Estimated by a model fitted to DFT

[estimated r2SCAN+rVV10] Cmcm InI(111) on I4mm BaSrTi2O6(100) [perovskite (110)]: work of separation = 0.62 J/m²
[estimated r2SCAN+rVV10] IrF₃(0001) with a SiO₂(101) (P4₁2₁2) overlayer: work of separation = 1.51 J/m²
[estimated r2SCAN+rVV10] PrH₂(111) with a PtTe(0001) overlayer: work of separation = 1.51 J/m²
[estimated r2SCAN+rVV10] Fm-3m Pd(100) on P6/mmm YCo5(10-10): work of separation = 3.91 J/m²
[estimated r2SCAN+rVV10] Fe₃Si(110) with a MoP(0001) overlayer: work of separation = 5.08 J/m²
[estimated r2SCAN+rVV10] Bi₂TeO₅(100) with a LaH₂(110) overlayer (remark: this method failed a lab check: work of separation): work of separation = 0.96 J/m²
[estimated r2SCAN+rVV10] Fd-3m PrPt2(110) on I41/amd ThCl4(100) (remark: this method failed a lab check: work of separation): work of separation = 0.91 J/m²
[estimated r2SCAN+rVV10] La₂BiO₂(103) with a Hf₂Ge(112) overlayer: work of separation = 2.02 J/m²
[estimated r2SCAN+rVV10] CuAlS₂(110) with an Al(111) overlayer (remark: this method failed a lab check: work of separation): work of separation = 0.73 J/m²
[estimated r2SCAN+rVV10] SrAl₄O₇(001) with a RbSmSe₂(101̄4) overlayer: work of separation = 0.87 J/m²
[estimated r2SCAN+rVV10] Pmc21 AlInN2(100) [wurtzite (11-20)] on Pnma GdAlO3(001): work of separation = 2.42 J/m²
[estimated r2SCAN+rVV10] Fm-3m Co(110) on P63/mmc MnTe(0001) (remark: this method failed a lab check: work of separation): work of separation = 1.78 J/m²
[estimated r2SCAN+rVV10] TiNiSn(110) with an Ir₃Ge₇(110) overlayer (remark: this method failed a lab check: work of separation): work of separation = 3.21 J/m²
[estimated r2SCAN+rVV10] I-42m Cu2CdGeTe4(110) on C2221 Y3TaO7(100): work of separation = 0.61 J/m²
[estimated r2SCAN+rVV10] P-31c Ti6O(0001) on F-43m GaSb(110) (remark: this method failed a lab check: work of separation): work of separation = 2.48 J/m²
[estimated r2SCAN+rVV10] NbAs(103) with a Ba₃SnO(111) overlayer: work of separation = 1.66 J/m²